Estimates, from a fitted model

Columns: ML-estimated Debye temperature [K]; ML-estimated highest optical mode frequency [THz]; ML-estimated atomic volume [Å³]; ML-estimated melting point [K]
Nd4Ni3O5 = 321, 14.3, 15.34, 1820
As0.64P0.36 = 260, 11.5, 21.2, 892
LiPt2Ge = 217, 11.6, 13.65, 1402
Nb5In2Al = 312, 10.6, 18.35, 1798
DyPt0.3672Ni0.3528P2.14 (P4/nmm) = 355, 12.4, 17.78, 1730
Li2HfNi4SbP2 = 353, 14.7, 13.66, 1430
La6NiTe15 (Imm2) = 196, 5.37, 31.0, 1449
In2Hg6Te3Se6 = 143, 6.29, 29.9, 980
Na2Li5SiSb3O13 = 511, 25.9, 10.76, 1372
Tb2Co3P5 = 426, 12.0, 14.88, 1704
Er12Fe1.77In3.23 = 214, 5.56, 26.2, 1371
BaNiSe2 = 237, 7.33, 24.4, 1449
Tm5Pt2Ag4 = 192, 5.27, 21.5, 1468
iridium(III) iodide (IrI3) = 127, 5.69, 32.2, 829
Sn0.3Pb0.7Bi4Te7 = 153, 4.09, 33.4, 841
K2Cr1.2Co1.8As3 = 219, 10.8, 21.8, 1205